A fitted model's guesses

According to ML-r2SCAN+rVV10, Fd-3m C(111) on R-3 BiI3(01-12) (remark: this method failed a lab check) has a W_sep of 1.37 J m-2. At the ML-r2SCAN meta-GGA level, GaMn on amorphous ZrO2 (remark: a learned potential made the glass) shows an unrelaxed work of adhesion of 0.80 J m-2. According to ML-r2SCAN+rVV10, TiN(001) on InTaO4(010) (wolframite structure) (remark: this method failed a lab check) has a W_sep of 1.58 J m-2. At the ML-r2SCAN meta-GGA level, Ti2CuSi4Pt (P-31m) shows a formation energy per atom of -0.54 eV/atom. At the ML-r2SCAN+U level, Rb₂K₄Co₂O₅ (P4₂/mnm) shows an estimated band gap of 2.18 eV. According to ML-r2SCAN+rVV10 with HSE06 band edges, P vacancy in Co4(P2S6)3 (C2) (remark: further charges may be stable) has a (1+/0) donor level above the valence band of 1.01 eV. According to ML-r2SCAN+rVV10, quasi-harmonic to first order, Cu2Ge2Te3 (C2221) has a mean linear thermal expansion coefficient at 300 K from r2SCAN of 12.8 ppm/K. According to ML-r2SCAN+rVV10, Rh(001)/LaGaO₃(010) (remark: this method failed a lab check) has a W_sep of 2.41 J m-2. At the ML-r2SCAN+rVV10 level, Ti₄AlV₄InBi₂ (P4/nmm) shows an estimated band gap of 0.00 eV. At the ML-r2SCAN+rVV10 level, amorphous Sb9In3Te88 (remark: a learned potential made the glass) shows a Young modulus of 20.1 GPa. According to ML-r2SCAN meta-GGA, CdPt(PO₄)₂ (C2/m) has an estimated band gap of 1.96 eV. At the ML-HSE06+SOC level, the interface of AlAsSb (Sb content 68.75%) with AlPSb (Sb content 37.5%), pseudomorphic on GaAs(001) (remark: this method failed a lab check) shows a VBO (AlAs₀.₃₁₂₅Sb₀.₆₈₇₅ − AlP₀.₆₂₅Sb₀.₃₇₅) of 0.49 eV. At the ML-r2SCAN meta-GGA level, Y₂ZnTe (Cmcm) shows an estimated band gap of 0.00 eV. According to ML-HSE06 hybrid DFT, K₃IrF₇ (P-1) has an estimated band gap of 2.19 eV. According to ML-r2SCAN meta-GGA, Hf₂Rh₂GaSb (I-42d) has an estimated band gap of 0.94 eV. At the ML-r2SCAN+rVV10 level, Li₃N(10-10) covered by BaZrO₃(110) (remark: this method failed a lab check) shows a W_sep of 0.97 J m-2. According to ML-r2SCAN+rVV10, Re(0001) on TiSi-ended Ti5Si3(10−11) (Mn5Si3 structure) (remark: this method failed a lab check) has a W_sep of 4.29 J m-2. At the ML-r2SCAN+rVV10 level, R-3 Mo3Te4(10-11) on P6/mmm SrPd5(11-21) (remark: this method failed a lab check) shows a W_sep of 1.75 J m-2. According to ML-r2SCAN+rVV10, the Fe₂Ge₂O₅(OH)₄ homobilayer (parent space group 1) (remark: this method failed a lab check) has a work of separation W_sep of 0.515 J m-2. According to ML-r2SCAN meta-GGA, the (010) surface plane of CsSO₃F (P2₁/c) has an E_vac − E_VBM of 7.27 eV. According to ML-r2SCAN meta-GGA, Ta in the Ni matrix (T = 700 K) has a free energy change per solute atom on segregation from the bulk to grain boundaries of -0.51 eV. According to ML-r2SCAN meta-GGA, Co₇Ni₂ (P-31m) has a shear modulus of elasticity of 99 GPa. At the ML-r2SCAN+U level, Na₃Fe₅O₁₂ (I4₁/acd) shows an estimated band gap of 0.05 eV. At the ML-r2SCAN meta-GGA level, a dilute Ni solute in Re (P6₃/mmc) shows an E_sol relative to the pure solute element of 0.17 eV. At the ML-r2SCAN meta-GGA level, Ta₂Ni in contact with CdTe(001) shows an interface energy of 0.94 J m-2. At the ML-r2SCAN meta-GGA level, Li₄InCl₇ (I4mm) shows a static dielectric constant ε_0 of 8.6. At the ML-r2SCAN+U level, CuFeSc₂O₆ (C2/m) shows an effective mass of a hole (m*_h) of 1.74 m₀. According to ML-r2SCAN+rVV10, ZrC(100) covered by BiSe₂(100) (remark: this method failed a lab check) has a W_sep of 1.14 J m-2. According to ML-r2SCAN meta-GGA, RbMgH3 (P63/mmc) has a static dielectric constant ε_0 of 7.9. At the ML-r2SCAN meta-GGA level, a Cd₃Ni gate on a-Al₂O₃ (remark: a learned potential made the glass; this method failed a lab check) shows a WF_eff of 3.83 eV. According to ML-r2SCAN+rVV10, a-B₀.₆₉Si₀.₁₇Al₀.₁₄Ox (remark: a learned potential made the glass) has a mass per unit volume of 2.05 g/cc. At the ML-r2SCAN meta-GGA level, Sc5PtGa4 (P4/mmm) shows a bulk modulus B of 94 GPa.